Properties predicted by machine learning for possibly hypothetical materials (not simulated directly):

At the ML-r2SCAN+rVV10 level, bilayer SrAs2F12 (remark: this method failed a lab check) shows a work of separation of 0.234 J/m2.
At the ML-r2SCAN+rVV10 level, CdInCoSe4 [I-4] shows a hole effective mass of 1.36 m0.
At the ML-RPBE level, the (201) surface of Sm2Au2Cd [P4/mbm] shows an OH adsorption energy (RPBE) of -1.64 eV.
According to ML-r2SCAN and r2SCAN+rVV10, PbP2Se3S3 [R3] has a low-frequency dielectric constant of 14.6.
At the ML-r2SCAN+rVV10 level, a-La–C–H (46 at.% La, 23 at.% C and 31 at.% H, density 1.937 g/cm³) (remark: a learned potential made the glass) shows a formation energy E_f of -0.42 eV per atom.
According to ML-r2SCAN+U and HSE06, InMoO3 [P1] has a low-frequency dielectric constant of 17.1.
At the ML-r2SCAN level, amorphous SiO2/HfO2 with a mixed-oxide dipole layer (50% W, 50% Tl) (remark: a learned potential made the glass; this method failed a lab check; the HfO2 is largely crystalline) shows a Vt shift of -0.735 V.
At the ML-r2SCAN+rVV10 level, monolayer ZrSe3 on Tl(0001) shows a Wad (unrelaxed) of 0.90 J/m2.
According to ML-r2SCAN on a learned potential's paths, Ge_{i} migration in BaCd4Ge12 [Im-3] (path: the easiest) has a migration energy of 0.37 eV.
At the ML-r2SCAN level, a (010)-oriented Nb2O2(S2O5)(SO3)2 surface [Pc] shows an E_surf of 0.47 J/m2.
At the ML-r2SCAN+rVV10 with HSE06 band edges level, PtSb(10-11) (P63/mmc) on a Sr2GeSe4(100) (Ama2) substrate (remark: this method failed a lab check) shows an Ec − EF at the interface of 0.92 eV.
At the ML-r2SCAN+rVV10 level, yttrium dihydride (111) (Fm-3m) covered by BaMoO3(110) (Pm-3m) (remark: this method failed a lab check) shows a work of separation of 1.62 J/m2.
According to ML-r2SCAN, the (3-2-12) surface of NaMn(CN)3 [R-3] has an ionization energy of 4.60 eV.
At the ML-r2SCAN level, a (321)-oriented Nb6CoAu surface [Pm-3] shows an E_surf of 2.49 J/m2.
At the ML-r2SCAN level, a neutral Ti vacancy in PbTiS2 [P63/mmc] (Ti-rich) shows an E_f of 3.89 eV.
According to ML-HSE06, the (201) surface of Ba2PtIrO6 [C2/m] (from the bulk band edges) has an ionization energy of 4.62 eV.
According to ML-r2SCAN+U, a (101)-oriented NiBi2O4 surface [Imma] has an ionization energy of 4.14 eV.
According to ML-r2SCAN and r2SCAN+rVV10, Ge2SeS [R3m] has a low-frequency dielectric constant of 11.9.
According to ML-r2SCAN, a-TeInZnOx (Te:In:Zn = 69:23:8) (remark: a learned potential made the glass) has an εs of 18.4.
According to an ML model of a dielectric-dependent hybrid + spin-orbit coupling, β-Al0.25Ga1.75O3/β-In0.5Ga1.5O3 on β-Al0.25In0.25Ga1.5O3(010) (remark: this method failed a lab check) has a valence band discontinuity ΔEv (positive if higher in β-Al0.25Ga1.75O3) of 0.01 eV.
According to ML-r2SCAN, CaMgNbB3C [R-3m] has a bulk modulus K of 142 GPa.
At the ML-r2SCAN level, Pr2Cr2C3 [C2/m] (remark: 4f levels left out) shows a predicted Eg of 0.00 eV.
According to ML-r2SCAN with HSE06 band edges, HfRu/α-Ga2O3(11-20) (remark: this method failed a lab check) has an Ec − EF at the interface of 0.37 eV.
At the ML-r2SCAN with HSE06's shift level, amorphous zirconium germanium hafnium oxide (Ge/(Zr+Ge+Hf) = 0.35, Hf/(Zr+Ge+Hf) = 0.26) (remark: a learned potential made the glass; this method failed a lab check) shows a predicted Tauc gap of 5.22 eV.
At the ML-r2SCAN+rVV10 level, Ca6Sb2PN [P21/c] shows a hole effective mass of 0.59 m0.
At the ML-r2SCAN+rVV10 with HSE06 band edges level, 4H silicon carbide (0001)A covered by Si3Ge(112) (P-4m2) [diamond structure (110)] shows a valence band discontinuity ΔEv (positive if higher in Si3Ge) of 1.40 eV.
At the ML-r2SCAN level, the (01-12) surface of Ti2Rh3Zn [P-3m1] shows an E_surf of 1.89 J/m2.
At the ML-r2SCAN level, MoZn metallic glass (atomic ratio Mo:Zn = 70:30) (remark: a learned potential made the glass; the modulus is about 15% above a fully relaxed glass's) shows an E-modulus of 151 GPa.
According to ML-r2SCAN, the (100) surface of Pt3Pb [Pm-3m] has an electron work function of 4.64 eV.
According to ML-r2SCAN, cesium fluoride [Fm-3m] has a hole effective mass of 2.38 m0.
At the ML-r2SCAN with HSE06's shift level, amorphous Te50As18S32 (remark: a learned potential made the glass; this method failed a lab check) shows a predicted Tauc gap of 0.77 eV.
According to ML-r2SCAN+rVV10 with HSE06 band edges, gold(111) (Fm-3m) on a silver metasilicate (010) (P212121) substrate (remark: this method failed a lab check) has an Ec − EF at the interface of 0.82 eV.